Machine-learning estimates, not calculations

crystal; theory; remark; work of separation [J/m²]
R-3c LaAlO3(01-12) on R-3m KLaO2(10-14); surrogate r²SCAN+rVV10; -; 1.04
hexagonal Sr(0001)/hexagonal CrSb(10-10) junction; surrogate r²SCAN+rVV10; -; 1.63
cubic Fe3Al(100)/cubic TiW(100) [bcc (100)] junction; surrogate r²SCAN+rVV10; -; 4.59
I4122 CdAs2(110) on R-3 ZnPtF6(01-12); surrogate r²SCAN+rVV10; -; 0.94
Fd-3m MgCu2(111) on P63/mmc Co(0001); surrogate r²SCAN+rVV10; -; 3.54
TiN(001) on top of B2O3(01−11); surrogate r²SCAN+rVV10; this method failed a lab check: a work of adhesion's change between two substrates; 0.83
trigonal Ta2N(10-10)/monoclinic TaON(100) junction; surrogate r²SCAN+rVV10; this method failed a lab check: work of separation; 3.06
cubic NiSi2(111)/cubic K2Te(111) junction; surrogate r²SCAN+rVV10; this method failed a lab check: work of separation; 0.38
tetragonal V3B2(201)/tetragonal CdSnP2(110) junction; surrogate r²SCAN+rVV10; this method failed a lab check: work of separation; 2.46
cubic Ti3AlC(110)/cubic Al(111) junction; surrogate r²SCAN+rVV10; -; 3.59
Os(0001) on top of SrSnO3(001); surrogate r²SCAN+rVV10; this method failed a lab check: a work of adhesion's change between two substrates; 2.12
cubic AuZn(111)/trigonal PtSe2(0001) junction; surrogate r²SCAN+rVV10; -; 0.95
trigonal ZrTe2(0001)/orthorhombic RuAs2(010) junction; surrogate r²SCAN+rVV10; this method failed a lab check: work of separation; 0.4
TiSi2(001) (Fddd)/cubic ScSb(100) junction; surrogate r²SCAN+rVV10; -; 1.72
cubic Cr3Si(100)/tetragonal CoSn2(110) junction; surrogate r²SCAN+rVV10; -; 3.07
hexagonal AlTi4N3(0001)/rhombohedral InSe(0001) junction; surrogate r²SCAN+rVV10; this method failed a lab check: work of separation; 2.37